Properties predicted by machine learning for known or invented materials (not first-principles results):

At the ML-r²SCAN level, La4ScMg3 in P4/mmm shows a plasma energy ħω_p of 2.50 eV. According to ML-r²SCAN, Mg$_3$CrGa$_3$As$_2$Ir$_6$ in #189 has a formation energy per atom of -0.43 eV atom⁻¹. At the ML-HSE06 + spin-orbit coupling level, the InP/Zn$_{0.75}$Cd$_{0.25}$S$_{0.5}$Te$_{0.5}$ interface, pseudomorphic on InP(001) (remark: this method failed a lab check) shows an electron barrier from InP into Zn$_{0.75}$Cd$_{0.25}$S$_{0.5}$Te$_{0.5}$ of 0.48 eV. According to ML-HSE06 + spin-orbit coupling, GaSb/Al0.8125Ga0.1875Sb on Zn0.25Cd0.3125Mg0.4375S0.75Se0.25(001) (remark: this method failed a lab check) has an electron barrier from GaSb into Al$_{0.8125}$Ga$_{0.1875}$Sb of -0.18 eV. According to ML-r²SCAN with hybrid band edges, the amorphous Lu$_{0.7}$La$_{0.3}$O$_{0.91}$N$_{0.39}$/GaN interface (remark: a learned potential made the glass; this method failed a lab check) has an electron barrier from GaN into Lu$_{0.7}$La$_{0.3}$O$_{0.91}$N$_{0.39}$ of 0.86 eV. At the ML-r²SCAN level, SrV$_2$Bi$_4$Te$_2$O$_{16}$ in #217 (remark: without LO-TO splitting) shows a highest optical phonon frequency at Γ of 891 cm⁻¹. At the ML-r²SCAN+U level, Fe$_2$TeO$_6$ in #60 (at a temperature of 300 K) shows an isotopically pure lattice thermal conductivity of 10.6 W/m-K. According to ML-r²SCAN, Cs$_3$Y(PO$_4$)$_2$ in #164 has a total (electronic + ionic) dielectric constant of 10.3. At the ML-r²SCAN+rVV10 level, Ir(111) on MoO2(−101) (tugarinovite structure) (remark: this method failed a lab check) shows a work of separation of 1.63 J/m^2. According to ML-r²SCAN, PaB2C in Cmmm has a predicted band gap of 0.00 eV. At the ML-r²SCAN level, CaPdGe(11$\bar{2}$0) in #187 shows an electron work function of 3.72 eV. According to ML-r²SCAN, amorphous Si75Nb13Zr12 oxide (remark: a learned potential made the glass) has a low-frequency dielectric constant of 5.78. According to ML-r²SCAN+rVV10, C$_{11}$H$_{20}$N$_2$O in #4 has a shear modulus μ of 5.3 GPa. According to ML-r²SCAN, Cd$_2$Co$_3$Cu$_2$Pd(10$\bar{1}$1) in #148 has a surface energy of 1.32 J/m^2. According to ML-r²SCAN, La$_2$CP$_3$(110) in #71 has a surface energy of 0.56 J/m^2. According to ML-HSE06, the F$_{O}$ defect in KBePO$_4$ in #33 (remark: further charges may be stable) has a trap level E$_t$ − E$_v$ (0/+1) of 4.68 eV. At the ML-r²SCAN with HSE06 band edges level, the LuB$_2$/Ge(111) metal-semiconductor junction (remark: this method failed a lab check) shows an n-type barrier height of 0.45 eV. At the ML-r²SCAN level, ZrRuPt$_{11}$ in #12 shows a plasma energy ħω_p of 3.73 eV. At the ML-r²SCAN+rVV10 level, Cu$_2$PuBr$_6$ in #14 shows a predicted band gap of 0.31 eV. According to ML-r²SCAN, quasi-harmonic to first order, CaCoP in Pnma has a mean linear thermal expansion coefficient at 300 K from r2SCAN of 14.3 10⁻⁶/K. At the ML-r²SCAN and r²SCAN+rVV10 level, PbInI$_3$ in #62 shows a total (electronic + ionic) dielectric constant of 31.0. At the ML-r²SCAN level, a film of Ru$_3$In on amorphous Al$_2$O$_3$ (remark: a learned potential made the glass) shows an unrelaxed W$_{sep}$ of 0.79 J/m^2. At the ML-r²SCAN with HSE06 band edges level, Ta5As4 on 6H-SiC(0001) (remark: this method failed a lab check) shows an n-type barrier height of 0.80 eV. At the ML-r²SCAN+rVV10 level, orthorhombic Ca$_2$Ge(100)/L10 MnPt(110) (remark: this method failed a lab check) shows a work of separation of 2.20 J/m^2. According to ML-HSE06, NaBiTiO$_4$ in #14 has a predicted band gap of 3.99 eV. At the ML-r²SCAN level, a film of Tl$_3$Rh on amorphous ZrO$_2$ (remark: a learned potential made the glass; this method failed a lab check) shows a WF_eff of 3.93 eV. At the ML-r²SCAN+rVV10 with HSE06 band edges level, N on As's site in YGaAs2 in Pmc21 (in the growth that favours it most) (remark: further charges may be stable) shows a formation energy ΔE$_f$ with the Fermi level at the center of the bandgap of 1.65 eV. At the ML-HSE06 + spin-orbit coupling level, the In$_{0.8125}$Al$_{0.1875}$As$_{0.5}$P$_{0.5}$/Ga$_{0.5625}$In$_{0.4375}$As interface, pseudomorphic on InP(001) (remark: this method failed a lab check) shows an electron barrier from In$_{0.8125}$Al$_{0.1875}$As$_{0.5}$P$_{0.5}$ into In$_{0.4375}$Ga$_{0.5625}$As of -0.31 eV. At the ML-r²SCAN level, ordered Sr$_{2.25}$Ca$_{0.75}$CdGe$_2$ in #4 shows a total (electronic + ionic) dielectric constant of 27.3. According to ML-r²SCAN, Ce$_2$(CN$_2$)N$_2$ in #194 has a B$_0$ of 133 GPa. According to ML-r²SCAN, a-PBiO$_x$ (P:Bi = 65:35) (remark: a learned potential made the glass) has a low-frequency dielectric constant of 12.2. According to ML-HSE06, Li3ScF6 in P21/c has a high-frequency dielectric constant of 2.07.